Neural-network predictions for real and hypothetical materials (not simulated directly).

Q: What does ML-r²SCAN+rVV10 give for the interface between lanthanum(001) and hafnium silicate (100) (remark: this method failed a lab check)?
A: The work of separation is 1.29 J/m².

Q: What does ML-r²SCAN+rVV10 give for Ga(010) on TaC(110) (rock salt structure) (remark: this method failed a lab check)?
A: The work of separation is 3.10 J/m².

Q: What does ML-r²SCAN+rVV10 give for the interface between lead(111) and yttrium orthoaluminate (100) (remark: this method failed a lab check)?
A: The work of separation is 0.59 J/m².

Q: What does ML-r²SCAN+rVV10 give for the interface between rhodium(001) and C54-type titanium disilicide (001) (remark: this method failed a lab check)?
A: The work of separation is 5.50 J/m².

Task: estimate the ML-r²SCAN+rVV10 result for Ir(111) on TiC(001) (rock salt structure) (remark: this method failed a lab check).
Answer: work of separation 3.60 J/m²

Task: estimate the ML-r²SCAN+rVV10 result for the interface between titanium aluminide (101) and corundum-type indium oxide (011̄2) (remark: this method failed a lab check).
Answer: work of separation 3.13 J/m²

Q: What does ML-r²SCAN+rVV10 give for Al(111) on Ta2C(01−12) (anti-CdI2 structure) (remark: this method failed a lab check)?
A: The work of separation is 3.33 J/m².

Q: What does ML-r²SCAN+rVV10 give for AgMg(110) on Ti-ended Ti5Si3(10−11) (Mn5Si3 structure) (remark: this method failed a lab check)?
A: The work of separation is 2.32 J/m².